A fitted model's guesses for real and hypothetical materials (not simulated directly)

[ML-DFT-r2SCAN] rhombohedral NbNa2SbO6 in R-3: CBM effective mass = 0.8 mₑ
[ML-r2SCAN+rVV10] tetragonal Be16SrBaSb8As4(100) surface in I4mm: workfunction = 4.2 eV
[ML-r2SCAN+U and HSE06] rhombohedral Nb7Cu3O19 in R-3c: static ε_r = 60
[ML-r2SCAN+rVV10] amorphous Si66Zn19Sn15 oxide (remark: a learned potential made the glass): formation energy per atom = -2.5 eV atom⁻¹
[ML-DFT-r2SCAN] glassy Sr0.57Sn0.32In0.06Ga0.05Ox (remark: a learned potential made the glass): DC dielectric constant = 13
[ML-DFT-r2SCAN] glassy Si0.43Ge0.4W0.17Ox (remark: a learned potential made the glass): DC dielectric constant = 5.3
[ML-r2SCAN+rVV10 with HSE06 band edges] orthorhombic TiCu2SrS4 in I222, S_Cu center, at the allowed chemical potentials that minimize its formation energy (remark: further charges may be stable): formation energy with the Fermi level at midgap = 0.9 eV
[ML-r2SCAN+rVV10] Pb2(HF2)(PF6)F2 in P-1, (011) surface: surface energy per unit area = 0.3 J/m2
[ML-DFT-r2SCAN] Sc5MgZr2 in P-1: G-modulus = 33 GPa
[ML-DFT-r2SCAN] glassy Y0.42Ti0.36Sr0.22Ox (remark: a learned potential made the glass): DC dielectric constant = 18
[ML-DFT-HSE06] orthorhombic magnesium metaborate (MgB2O4) in Pbcm (remark: without LO-TO splitting): maximum zone-center phonon frequency (no LO-TO splitting) = 1434 cm^-1
[ML-r2SCAN with HSE06 band edges] ScRe2 on Cd2SeTe(110) (remark: this method failed a lab check): electron injection barrier = -0.4 eV
[ML-DFT-r2SCAN] orthorhombic Al3Nb12Sn in Pmmm: plasma energy ħω_p = 3.1 eV
[ML-DFT-r2SCAN] ScTi9In3Mo6C6 in P3: predicted bandgap energy = 0.0 eV
[ML-r2SCAN+rVV10] triclinic Ga7As3O18 in P-1: bulk modulus K = 193 GPa
[ML-DFT-r2SCAN] SrCo2Al3 in Cmcm, neutral Sr vacancy, Sr-rich: formation enthalpy = 2.4 eV